| Crystal | Space group | Method | Static ε_r |
|---|---|---|---|
| SnB4O7 | Pmn21 | ML-r2SCAN | 18.5 |